formula & functional & remark & electron Schottky barrier [eV] \\
\hline
P63mc MoN(10-10) on P-4m2 InGaSb2(001) [zincblende (100)] & ML-r2SCAN+rVV10 with HSE06 band edges & this method failed a lab check & 0.11 \\